Surrogate-model predictions

Q: What does ML-predicted HSE06 give for Ge on Al's site next to interstitial vanadium (V, which isn't a vacancy) in α-Al2O3 in R-3c?
A: The binding energy (positive if they attract) (Ge_Al(-1) + vanadium_i(0) → Ge_Al–vanadium_i(-1)) is 1.53 eV.

Q: What does surrogate r2SCAN give for interstitial titanium diffusion in 4H-silicon carbide in P6_3mc (q=+4)?
A: The migration barrier is 2.54 eV.

Task: estimate the estimated HSE06 result for the hydrogen–nitrogen complex (H_i–N_i) in cubic yttrium oxide in Ia-3.
Answer: binding energy (positive if they attract) (H_i(+1) + N_i(+3) → H_i–N_i(+4)) -0.64 eV

Q: What does estimated r2SCAN give for interstitial bismuth diffusion in zinc-blende gallium arsenide in F-43m (q=+1)?
A: The migration barrier is 1.14 eV.

Task: estimate the ML-HSE06 result for the fluorine–sodium complex (F_i–Na_i) in monoclinic gallium oxide (remark: shallow levels aren't counted).
Answer: transition level below conduction band (+1/0) 3.28 eV

Task: estimate the surrogate HSE06 result for a titanium-for-tin substitution neighboring a vanadium interstitial defect in tetragonal rutile tin dioxide (remark: shallow levels aren't counted).
Answer: transition level above valence band (+1/0) 2.83 eV

Task: estimate the ML-estimated r2SCAN result for interstitial tantalum diffusion in diamond-cubic silicon in Fd-3m (q=+2).
Answer: migration barrier 2.33 eV

Task: estimate the estimated HSE06 result for a germanium divacancy (V_Ge–V_Ge) in hexagonal germanium dioxide (remark: shallow levels aren't counted).
Answer: transition level above valence band (-2/-4) 4.69 eV

Task: estimate the estimated HSE06 result for the silicon–yttrium complex (Si_N–Y_Ga) in α-gallium nitride.
Answer: binding energy (positive if they attract) (Si_N(+2) + Y_Ga(0) → Si_N–Y_Ga(+2)) 0.61 eV

Task: estimate the ML-predicted HSE06 result for the manganese–hydrogen complex (Mn_Zr–H_i) in baddeleyite (zirconia) (remark: shallow levels aren't counted).
Answer: transition level above valence band (+1/0) 1.58 eV

Q: What does surrogate HSE06 give for the phosphorus–manganese complex (P_Ge–Mn_i) in zinc-blende Si0.5Ge0.5 (ordered alloy)?
A: The binding energy (positive if they attract) (P_Ge(+1) + Mn_i(0) → P_Ge–Mn_i(+1)) is 0.17 eV.

Task: estimate the ML-estimated HSE06 result for interstitial hydrogen diffusion in zinc-blende ZnTe in F-43m (q=+1).
Answer: migration barrier 0.53 eV

Q: What does ML-estimated HSE06 give for the scandium–hafnium complex (Sc_Hf–Hf_i) in ordered Hf0.5Zr0.5O2 in Pc (ordered alloy)?
A: The binding energy (positive if they attract) (Sc_Hf(-1) + Hf_i(0) → Sc_Hf–Hf_i(-1)) is 0.39 eV.

Q: What does surrogate HSE06 give for the calcium–silicon complex (Ca_Mo–Si_S) in 2H-molybdenum disulfide?
A: The binding energy (positive if they attract) (Fermi level at the conduction band's bottom) is -0.63 eV.

Q: What does ML-HSE06 give for the chlorine–phosphorus complex (Cl_O–P_O) in wurtzite beryllium oxide in P6_3mc?
A: The binding energy (positive if they attract) (Cl_O(+1) + P_O(0) → Cl_O–P_O(+1)) is 0.4 eV.

Task: estimate the ML-estimated HSE06 result for the selenium–tin complex (Se_O–Sn_Hf) in m-hafnium oxide.
Answer: binding energy (positive if they attract) (Se_O(+6) + Sn_Hf(0) → Se_O–Sn_Hf(+6)) 0.3 eV

Q: What does ML-predicted HSE06 give for a pair made of an arsenic-on-oxygen substitution and a boron-on-zinc substitution in ZnGaInO$_{4}$ in P2/m (ordered alloy phase)?
A: The binding energy (positive if they attract) (Fermi level at the conduction band's bottom) is 1.42 eV.

Task: estimate the ML-estimated HSE06 result for the nitrogen–copper complex (N_O–Cu_i) in hafnon (hafnium silicate).
Answer: binding energy (positive if they attract) (Fermi level at the valence band's top) -3.25 eV

Q: What does ML-predicted HSE06 give for the indium–magnesium complex (In_Al–Mg_La) in rhombohedral lanthanum aluminate in R-3c?
A: The binding energy (positive if they attract) (Fermi level at mid-gap) is 0.23 eV.

Q: What does ML-estimated HSE06 give for the tin–copper complex (Sn_Sc–Cu_i) in C-type scandium oxide?
A: The binding energy (positive if they attract) (Fermi level at the conduction band's bottom) is 0.34 eV.

Q: What does ML-r2SCAN give for interstitial gold diffusion in diamond-cubic germanium in Fd-3m (q=+1)?
A: The migration barrier is 0.19 eV.

Task: estimate the estimated HSE06 result for interstitial scandium diffusion in zircon-type ZrSiO4 in I4_1/amd (q=+3).
Answer: migration barrier 0.61 eV

Q: What does surrogate HSE06 give for the beryllium–hydrogen complex (Be_i–H_i) in zinc-blende cadmium telluride in F-43m?
A: The binding energy (positive if they attract) (Fermi level at mid-gap) is 0.38 eV.

Task: estimate the surrogate HSE06 result for the silicon–beryllium complex (Si_Ga–Be_i) in CuAu-I ordered In0.5Ga0.5As in P-4m2 (ordered alloy).
Answer: binding energy (positive if they attract) (Si_Ga(+1) + Be_i(+2) → Si_Ga–Be_i(+3)) -0.74 eV